Compound & Functional & Remark & Result \\
\hline
amorphous Ti55Ta45 oxide & ML-r2SCAN with HSE06's shift & a learned potential made the glass; this method failed a lab check & predicted optical band gap E$_g$ from the Tauc plot 4.20 eV \\
amorphous Ta46Ti34Al20 oxide & ML-r2SCAN+rVV10 & a learned potential made the glass & formation energy E$_f$ -3.14 eV/atom \\
In$_{0.625}$Al$_{0.25}$Ga$_{0.125}$As/MgTe$_{0.4375}$S$_{0.5625}$ grown on InP(001) & ML-HSE06+SOC & this method failed a lab check & conduction band offset (second layer relative to the first layer) 1.04 eV \\
orthorhombic InS(010) covered by cubic Rb$_2$TeCl$_6$(111) & ML-r2SCAN+rVV10 & this method failed a lab check & work of separation 0.24 J/m2 \\